Machine-learning estimates, not calculations

Calculations on a tetragonal copper gallium sulfide (101)/orthorhombic Ba3P4(010) stack with ML-estimated r2SCAN+rVV10 yield a work of separation of 0.85 J/m^2. Calculations on I4/m Ta4N5(100) on Fm-3m Co(100) with ML-estimated r2SCAN+rVV10 yield a work of separation of 2.72 J/m^2. With ML-estimated r2SCAN+rVV10, we obtain for a C15 ZrW2(111)/orthorhombic Rb2P3(001) stack (remark: this method failed a lab check: work of separation) a work of separation of 0.71 J/m^2. Calculations on a fcc platinum(100)/tetragonal silver gallium sulfide (103) stack with ML-estimated r2SCAN+rVV10 (remark: this method failed a lab check: work of separation) yield a work of separation of 2.45 J/m^2. With ML-estimated r2SCAN+rVV10, we obtain for a tetragonal zirconium trialuminide (001)/tetragonal Cr5B3(001) stack a work of separation of 5.29 J/m^2. With ML-estimated r2SCAN+rVV10, we obtain for F-43m CdTe(110) on Pnma CaSnO3(100) a work of separation of 0.51 J/m^2. Calculations on a C40 tantalum digermanide (10-10)/orthorhombic silver metagermanate (001) stack with ML-estimated r2SCAN+rVV10 (remark: this method failed a lab check: work of separation) yield a work of separation of 2.46 J/m^2. Calculations on a tetragonal FeNi(101)/rhombohedral alumina(0001) stack with ML-estimated r2SCAN+rVV10 (remark: this method failed a lab check: work of separation) yield a work of separation of 2.11 J/m^2. With ML-estimated r2SCAN+rVV10, we obtain for a fcc rhodium(100)/defect chalcopyrite zinc indium selenide (100) stack (remark: this method failed a lab check: work of separation) a work of separation of 1.91 J/m^2. Calculations on a cubic ScPt3(100)/cubic BaMoO3(100) stack with ML-estimated r2SCAN+rVV10 yield a work of separation of 2.89 J/m^2. Calculations on Cmcm YGe3(010) on Pnma LaInO3(100) with ML-estimated r2SCAN+rVV10 (remark: this method failed a lab check: work of separation) yield a work of separation of 2.34 J/m^2. Calculations on a tetragonal Ca4As2O(001)/orthorhombic Ba2ZnBi2(010) stack with ML-estimated r2SCAN+rVV10 yield a work of separation of 0.52 J/m^2.